Estimates for ideal, clean interfaces

## I-4 ZnIn2Te4(100) on Pm-3m CsBr(110)
estimated r2SCAN+rVV10 results
separation work: 0.19 J m-2

## tetragonal Cu2CdSnS4(001) on an orthorhombic GeF2(100) substrate
estimated r2SCAN+rVV10 results
separation work: 0.26 J m-2

## tetragonal Ca4As2O(001) on a rhombohedral Ga3PO7(11-20) substrate
estimated r2SCAN+rVV10 results
separation work: 2.57 J m-2

## NiAl(110) coating on anatase-structured TiO2(101)
estimated r2SCAN+rVV10 results
remark: this method failed a lab check: a work of adhesion's change between two substrates
ideal work of separation (W_sep): 0.85 J m-2

## hexagonal Nb3Se4(11-20) on a face-centered cubic Pb(100) substrate
estimated r2SCAN+rVV10 results
separation work: 0.72 J m-2

## tetragonal TaO2(110) on a tetragonal BaMoO4(101) substrate
estimated r2SCAN+rVV10 results
remark: this method failed a lab check: work of separation
separation work: 1.1 J m-2

## orthorhombic Cu2GeTe3(121) on a monoclinic MoO2(100) substrate
estimated r2SCAN+rVV10 results
separation work: 0.97 J m-2

## trigonal Tm2O2S(0001) on an orthorhombic InGaN2(010) [wurtzite (10-10)] substrate
estimated r2SCAN+rVV10 results
separation work: 1.68 J m-2

## cubic CuI(111)A on a cubic GaSb(111)A substrate
estimated r2SCAN+rVV10 results
separation work: 0.54 J m-2

## cubic Fe4N(111) on a hexagonal La10Si8O3(10-10) substrate
estimated r2SCAN+rVV10 results
separation work: 2.72 J m-2

## Pb(001) coating on ZnAl2O4(001)
estimated r2SCAN+rVV10 results
remark: this method failed a lab check: a work of adhesion's change between two substrates
ideal work of separation (W_sep): 0.41 J m-2

## hexagonal AlB2(0001) on a trigonal NiTe2(0001) substrate
estimated r2SCAN+rVV10 results
separation work: 0.81 J m-2

## cubic ThN(100) on a hexagonal NbAu2(11-20) substrate
estimated r2SCAN+rVV10 results
separation work: 2.78 J m-2

## hexagonal Ti(0001) on a cubic TbHg(110) substrate
estimated r2SCAN+rVV10 results
separation work: 3.09 J m-2

## P-6m2 MoP(0001) on Fm-3m Rh2P(100)
estimated r2SCAN+rVV10 results
separation work: 5.56 J m-2

## cubic ScS(100) on a cubic LaZn(100) substrate
estimated r2SCAN+rVV10 results
separation work: 1.6 J m-2

## α-CaF2(110) on an orthorhombic InOF(100) substrate
estimated r2SCAN+rVV10 results
separation work: 1.02 J m-2

## P6/mmm FeSn(20-21) on P6/mmm YCu5(10-10)
estimated r2SCAN+rVV10 results
separation work: 2.31 J m-2

## 3C-Ag(110) on a cubic GeTe(110) substrate
estimated r2SCAN+rVV10 results
remark: this method failed a lab check: work of separation
separation work: 1.23 J m-2

## F-43m CdS(110) on P4/nmm NdOCl(001)
estimated r2SCAN+rVV10 results
separation work: 0.4 J m-2

## P63/mmc Tb(0001) on Fm-3m Yb(100)
estimated r2SCAN+rVV10 results
separation work: 1.67 J m-2

## hexagonal LaGa2(10-11) on a rhombohedral Ba3Nb2O8(01-12) substrate
estimated r2SCAN+rVV10 results
remark: this method failed a lab check: work of separation
separation work: 0.93 J m-2

## tetragonal TiGa3(112) on a cubic ZrO2(110) substrate
estimated r2SCAN+rVV10 results
remark: this method failed a lab check: work of separation
separation work: 1.56 J m-2

## cubic LaZn(100) on an orthorhombic ScGe2(021) substrate
estimated r2SCAN+rVV10 results
separation work: 2.61 J m-2